However they are worded, all statements below give machine-learned estimates of the named method's results, not calculations or measurements. Some random noise has been added.

What does surrogate HSE06 give for the pair binding energy (neutral charge states, negative if unbound) of the nearest-neighbour configuration of the O adatom and a single Y atom replacing Mo in monolayer MoS2? 0.8 eV.
Note that the surrogate HSE06 defect binding energy (pair and separate parts all uncharged, positive means bound) for a defect pair in C (Fd-3m) with interstitial S next to Na at a site normally held by C is about 6.3 eV.
If surrogate HSE06 is used for F at a site normally held by As directly beside a single Br atom replacing As in zinc-blende GaAs, the resulting neutral complex binding energy is 1.4 eV.
Surrogate HSE06 puts the pair binding energy (neutral charge states, negative if unbound) for Br substituting for F and the Ni-on-Ca substitution on neighbouring sites in CaF2 at 0.71 eV.
The predicted pair binding energy (neutral charge states, negative if unbound) for an extra Li atom between lattice sites adjacent to an interstitial Ti atom in ZrSiO4 (I41/amd), using surrogate HSE06, is about 0.11 eV.
At the surrogate HSE06 level, the binding energy for the H_S substitutional defect immediately neighbouring interstitial Ta in WS2 (P63/mmc) (remark: all defects neutral) is 2.01 eV.
Surrogate HSE06 | a complex of In substituting for Hf and Fe occupying one Hf site at nearest-neighbour separation in polar orthorhombic HfO2 | neutral-state binding energy | 0.8 eV
Checked the surrogate HSE06 pairing energy (isolated neutral defects minus neutral pair, positive if bound) for the Ta_i defect directly beside an extra H atom between lattice sites in HfZrO4 (Pc) and got 0.70 eV.
If you need the neutral complex binding energy for Ge on the Zn sublattice immediately neighbouring Al at an interstitial site in InGaZnO4, surrogate HSE06 gives about -0.6 eV.
The surrogate HSE06 number for the binding energy (cost of moving the two defects far apart, all species neutral) of the 1NN complex of an extra Al atom on the monolayer with substitutional Si on the S site in monolayer WS2 is 2.7 eV.
The surrogate HSE06 functional places the neutral complex binding energy for Nb substituting for Zn paired with a single W atom replacing Ga at nearest-neighbour distance in crystalline InGaZnO4, with Ga and Zn ordered in rows at -0.5 eV.
Next is one C atom in place of a host Sr atom in the first coordination shell of C at a site normally held by Sr in tetragonal SrTiO3, where surrogate HSE06 puts the defect binding energy (pair and separate parts all uncharged, positive means bound) at 0.68 eV.
What does surrogate HSE06 give for the defect-defect binding energy of C occupying one Zr site adjacent to Ti on the Hf sublattice in HfZrO4 (remark: all defects neutral)? 1.0 eV.
Checked the surrogate HSE06 complex binding energy (sum of the two neutral formation energies minus that of the neutral pair) for InGaZnO4 with Te substituting for O sitting right next to vanadium at an interstitial site and got -0.30 eV.
